Estimated by a model fitted to DFT

Calculations on a film of P4/mbm Ta3B2(100) on Cmcm YGe(010) with estimated r2SCAN+rVV10 yield a work per unit area to separate the interface into two free surfaces of 3.16 J/m².
With estimated r2SCAN+rVV10, we obtain for a film of P63/mmc MoSe2(0001) on Immm CsO(010) a work per unit area to separate the interface into two free surfaces of 0.42 J/m².
With estimated r2SCAN+rVV10, we obtain for a film of Pm-3m YPt3(111) on P63/mmc Al5C3N(0001) (remark: this method failed a lab check: work of separation) a work per unit area to separate the interface into two free surfaces of 1.73 J/m².
Calculations on a film of I-42d AgGaSe2(110) on I41/amd TaBO4(110) with estimated r2SCAN+rVV10 yield a work per unit area to separate the interface into two free surfaces of 0.5 J/m².
With estimated r2SCAN+rVV10, we obtain for Fm-3m NaF(100) on P42/mnm SnO2(100) a work per unit area to separate the interface into two free surfaces of 0.67 J/m².
With estimated r2SCAN+rVV10, we obtain for Pnnm Ti2Se(010) on P42/mnm MoO2(101) a work per unit area to separate the interface into two free surfaces of 2.68 J/m².
Calculations on a film of P63/mmc ScAl3C3(10-10) on P42/nmc ZrO2(101) with estimated r2SCAN+rVV10 yield a work per unit area to separate the interface into two free surfaces of 1.11 J/m².
Calculations on a film of P63/mmc Re(10-11) on P21/m ZrS3(001) with estimated r2SCAN+rVV10 (remark: this method failed a lab check: work of separation) yield a work per unit area to separate the interface into two free surfaces of 2.38 J/m².
Calculations on a film of P42/mnm RuO2(100) on R-3m RbTmS2(10-14) with estimated r2SCAN+rVV10 (remark: this method failed a lab check: work of separation) yield a work per unit area to separate the interface into two free surfaces of 1.02 J/m².
With estimated r2SCAN+rVV10, we obtain for a film of P63/mmc Ti(10-10) on R-3m SrZrN2(10-14) (remark: this method failed a lab check: work of separation) a work per unit area to separate the interface into two free surfaces of 2.57 J/m².
With estimated r2SCAN+rVV10, we obtain for a film of Pm-3m TiRu(100) on Fm-3m PbSe(100) (remark: this method failed a lab check: work of separation) a work per unit area to separate the interface into two free surfaces of 2.39 J/m².
With estimated r2SCAN+rVV10, we obtain for a film of P6/mmm TiB2(10-11) on Pm-3m YbPd(110) a work per unit area to separate the interface into two free surfaces of 2.62 J/m².